Surrogate-model predictions

CoGe₂(201)/ZnAs₂(100) interface
functional: surrogate r2SCAN+rVV10
remark: this method failed a lab check: work of separation
work of separation: 0.98 J/m²

PbS(110)/Sr₂GeSe₄(010) interface
functional: surrogate r2SCAN+rVV10
work of separation: 0.58 J/m²

ThN(100)/CoPt(001) interface
functional: surrogate r2SCAN+rVV10
work of separation: 3.29 J/m²

LiO(0001)/MgI₂(0001) interface
functional: surrogate r2SCAN+rVV10
work of separation: 0.27 J/m²

Ag₃Sn(100)/NbP(101) interface
functional: surrogate r2SCAN+rVV10
work of separation: 1.98 J/m²

Cu₂O(111) covered by RuAl(110)
functional: surrogate r2SCAN+rVV10
remark: this method failed a lab check: a work of adhesion's change between two substrates
work of separation: 2.47 J/m²

BaAu₂P₄(001)/KAuO₂(011) interface
functional: surrogate r2SCAN+rVV10
work of separation: 0.55 J/m²

P42/mnm TaO2(100) on Pbam Bi2Al4O9(010)
functional: surrogate r2SCAN+rVV10
remark: this method failed a lab check: work of separation
work of separation: 0.31 J/m²

Pm-3m ScRh3(111) on P42/mnm TiO2(110)
functional: surrogate r2SCAN+rVV10
remark: this method failed a lab check: work of separation
work of separation: 1.58 J/m²

Cr₂O₃(011̄2)/cubic CuI(110) interface
functional: surrogate r2SCAN+rVV10
work of separation: 0.45 J/m²

Immm K2PtS2(011) on Fm-3m SrF2(111)
functional: surrogate r2SCAN+rVV10
work of separation: 0.37 J/m²

P6222 NbSi2(10-10) on I4/mmm CaO2(001)
functional: surrogate r2SCAN+rVV10
remark: this method failed a lab check: work of separation
work of separation: 5.53 J/m²

Hf₂S(0001)/SiSe₂(100) interface
functional: surrogate r2SCAN+rVV10
remark: this method failed a lab check: work of separation
work of separation: 2.67 J/m²

Bi₂OS₂(001)/PbO(100) interface
functional: surrogate r2SCAN+rVV10
work of separation: 0.34 J/m²

InSe(0001) [P6̄m2]/SiO₂(001) [I4̄2d] interface
functional: surrogate r2SCAN+rVV10
work of separation: 0.49 J/m²

P63/m Nb3S4(10-10) on P4/mmm TaRu(111)
functional: surrogate r2SCAN+rVV10
work of separation: 2.52 J/m²

AlAs(110)/Ga₂AsP(112) [zincblende (110)] interface
functional: surrogate r2SCAN+rVV10
work of separation: 1.98 J/m²

IrO₂(101) covered by Ce(111)
functional: surrogate r2SCAN+rVV10
remark: this method has passed no lab check, and failed one on pairs that react
work of separation: 5.58 J/m²

I41/amd Sn(100) on P63/mmc Na3As(0001)
functional: surrogate r2SCAN+rVV10
remark: this method failed a lab check: work of separation
work of separation: 0.59 J/m²

TaSb₂(101̄)/β-W(111) interface
functional: surrogate r2SCAN+rVV10
work of separation: 3.05 J/m²

Co₂MnGa(110)/Mg₂GeO₄(110) interface
functional: surrogate r2SCAN+rVV10
remark: this method failed a lab check: work of separation
work of separation: 2.12 J/m²

P213 CoSi(100) on Fm-3m NdS(100)
functional: surrogate r2SCAN+rVV10
work of separation: 1.96 J/m²

Ti(0001)/HfB₂(101̄1) interface
functional: surrogate r2SCAN+rVV10
work of separation: 4.76 J/m²

ZnSb₂O₆(100)/BaHBr(001) interface
functional: surrogate r2SCAN+rVV10
work of separation: 0.73 J/m²

NbRuSb(110)/MgSc₂S₄(110) interface
functional: surrogate r2SCAN+rVV10
work of separation: 1.54 J/m²

P6/mmm SrAg5(11-21) on P2/c YTaO4(001)
functional: surrogate r2SCAN+rVV10
remark: this method failed a lab check: work of separation
work of separation: 0.94 J/m²

Cu(100)/ZrAl₃(101) interface
functional: surrogate r2SCAN+rVV10
work of separation: 3.2 J/m²

P4/ncc Sr3SiO5(100) on Pmc21 AlInN2(110) [wurtzite (10-10)]
functional: surrogate r2SCAN+rVV10
work of separation: 1.56 J/m²

SrPd₅(101̄0)/Nb₃B₂(100) interface
functional: surrogate r2SCAN+rVV10
work of separation: 4.65 J/m²

CoGe(100)/HfSi₂(010) interface
functional: surrogate r2SCAN+rVV10
work of separation: 3.81 J/m²

LaRu₂(100)/NaAlF₄(010) interface
functional: surrogate r2SCAN+rVV10
remark: this method failed a lab check: work of separation
work of separation: 0.67 J/m²

Mg(0001)/BaMg₂Sb₂(0001) interface
functional: surrogate r2SCAN+rVV10
remark: this method failed a lab check: work of separation
work of separation: 0.71 J/m²